Predictions of a model fitted to DFT for materials that may not exist.

Formula & Space group & Case & Functional & Remark & Result \\
\hline
C15H17N3OW & #156 & - & ML-r2SCAN+rVV10 & - & effective mass of electrons 6.2 m0 \\
Fr3Na2Ni2F9 & #205 & evaluated at temperature T = 300 K & ML-r2SCAN+U & - & lattice thermal conductivity κ_pure of isotopically pure material 1.37 W m⁻¹ K⁻¹ \\
In0.75Ga0.25As–Al0.375Ga0.625Sb heterointerface on a (001) InP substrate & - & - & ML-HSE06 with spin–orbit coupling & this method failed a lab check & conduction band discontinuity ΔEc (positive if higher in the second layer) 1.03 eV \\
Al0.25Ga0.75As–Al0.8125Ga0.1875As heterointerface on a (001) InP substrate & - & - & ML-HSE06 with spin–orbit coupling & this method failed a lab check & valence band discontinuity ΔEv (positive if higher in the first layer) 0.33 eV \\
Ag3Ir2Zn & #65 & - & ML-r2SCAN & - & ΔHf 0.11 eV atom⁻¹ \\
Zr6Sn16TaTcO48 & #162 & - & ML-r2SCAN & - & predicted VBM–CBM gap 0.91 eV \\
ScRu on BP(001) & - & - & ML-r2SCAN with HSE06 band edges & this method failed a lab check & Schottky barrier Φn 0.87 eV \\
amorphous Zr0.39La0.38Nb0.23O1.925 & - & - & ML-r2SCAN+rVV10 & a learned potential made the glass & Young's modulus E 98 GPa \\
LaMgNi4BMo2(111) & #216 & - & ML-r2SCAN & - & work function φ 3.21 eV \\
Pnma IrSi(011) on Pbam PbZrO3(001) & - & - & ML-r2SCAN+rVV10 with HSE06 band edges & this method failed a lab check & Schottky barrier Φn 0.59 eV \\
amorphous Sn0.35Al0.28In0.21Si0.16O1.755 & - & - & ML-r2SCAN+rVV10 & a learned potential made the glass & ΔE_form -2.32 eV atom⁻¹ \\
Al2SiN3(101) & #58 & from the bulk band edges & ML-r2SCAN & - & ionisation energy 4.90 eV \\